Estimates for ideal, clean interfaces

Compound  Functional  Remark  Result
P63/m Nb3Se4(10-10) on P-3m1 PtTe2(0001)  ML-predicted r2SCAN+rVV10  -  work of separation per unit area 0.9 J/m^2
RuGe (100) covered by PrMg (100)  ML-predicted r2SCAN+rVV10  this method failed a lab check: work of separation  work of separation per unit area 3.2 J/m^2
P-3m1 CaMg2Sb2(0001) on R-3m KHoS2(0001)  ML-predicted r2SCAN+rVV10  -  work of separation per unit area 0.6 J/m^2
P6222 NbGe2(10-10) on Fm-3m Co2MnSi(110)  ML-predicted r2SCAN+rVV10  -  work of separation per unit area 3.2 J/m^2
K (100) covered by LaPd3 (100)  ML-predicted r2SCAN+rVV10  -  work of separation per unit area 1.3 J/m^2
HfN (110)–Cu3Au (111) interface  ML-predicted r2SCAN+rVV10  this method has passed no lab check, and failed one on pairs that react  interface separation energy 3.1 J/m^2
Fe3Al (110) covered by AcH2 (110)  ML-predicted r2SCAN+rVV10  -  work of separation per unit area 1.6 J/m^2
Fm-3m Pd(100) on P6/mmm ZrB2(11-20)  ML-predicted r2SCAN+rVV10  -  work of separation per unit area 4.5 J/m^2
Fm-3m Cu(100) on Fd-3m Bi2Ru2O7(100)  ML-predicted r2SCAN+rVV10  -  work of separation per unit area 1.6 J/m^2
RuTe2 (100) covered by CsH (100)  ML-predicted r2SCAN+rVV10  -  work of separation per unit area 0.4 J/m^2
Sr4P2O (001) covered by ZrSiSe (001)  ML-predicted r2SCAN+rVV10  this method failed a lab check: work of separation  work of separation per unit area 0.6 J/m^2
P-62m TaN(11-20) on Pmn21 Te2SO7(010)  ML-predicted r2SCAN+rVV10  this method failed a lab check: work of separation  work of separation per unit area 0.4 J/m^2
P63/mmc K3Sb(0001) on Immm Rb2PtS2(011)  ML-predicted r2SCAN+rVV10  -  work of separation per unit area 0.4 J/m^2
cubic C (111) covered by Mo (110)  ML-predicted r2SCAN+rVV10  this method failed a lab check: work of separation  work of separation per unit area 5.9 J/m^2
SnO2 (101) covered by PtSi (100)  ML-predicted r2SCAN+rVV10  this method failed a lab check: work of separation  work of separation per unit area 2 J/m^2
SrS (100) covered by TiGe2 (001)  ML-predicted r2SCAN+rVV10  this method failed a lab check: work of separation  work of separation per unit area 0.8 J/m^2
K2Se (111) covered by RuO2 (101)  ML-predicted r2SCAN+rVV10  this method failed a lab check: work of separation  work of separation per unit area 0.5 J/m^2
Al4CO4 (110) covered by CoB (001)  ML-predicted r2SCAN+rVV10  this method failed a lab check: work of separation  work of separation per unit area 1.5 J/m^2
ErAs (100) covered by TaO2 (110)  ML-predicted r2SCAN+rVV10  -  work of separation per unit area 1.4 J/m^2
BeTe (111)B covered by FePt (101)  ML-predicted r2SCAN+rVV10  this method failed a lab check: work of separation  work of separation per unit area 1.1 J/m^2
CaH2 (100) covered by Mo5Si3 (100)  ML-predicted r2SCAN+rVV10  this method failed a lab check: work of separation  work of separation per unit area 2.1 J/m^2
Pd2B (101) covered by V (110)  ML-predicted r2SCAN+rVV10  -  work of separation per unit area 4.6 J/m^2
IrF3 (0001) covered by SeO2 (100)  ML-predicted r2SCAN+rVV10  -  work of separation per unit area 1 J/m^2
C2/m TaAs2(10-1) on Pm-3m TbZn(100)  ML-predicted r2SCAN+rVV10  -  work of separation per unit area 3.1 J/m^2
Ti2GaN (0001) covered by K (111)  ML-predicted r2SCAN+rVV10  -  work of separation per unit area 1.1 J/m^2
BaSnO3 (100) covered by hexagonal C (0001)  ML-predicted r2SCAN+rVV10  this method failed a lab check: work of separation  work of separation per unit area 0.5 J/m^2
Im-3m Nb(111) on Fm-3m NaBr(100)  ML-predicted r2SCAN+rVV10  this method failed a lab check: work of separation  work of separation per unit area 0.7 J/m^2
FePt (101) covered by SrGa4 (101)  ML-predicted r2SCAN+rVV10  -  work of separation per unit area 2.9 J/m^2
CaCd2Sb2 (0001) covered by Mo2GaC (0001)  ML-predicted r2SCAN+rVV10  this method failed a lab check: work of separation  work of separation per unit area 2.6 J/m^2
FeCo (110) covered by Ru2Si (010)  ML-predicted r2SCAN+rVV10  -  work of separation per unit area 4.6 J/m^2
cubic ZrO2 (110) covered by AlSb (110)  ML-predicted r2SCAN+rVV10  -  work of separation per unit area 1.3 J/m^2
AuSn (10-11) covered by TmIn3 (111)  ML-predicted r2SCAN+rVV10  -  work of separation per unit area 1.7 J/m^2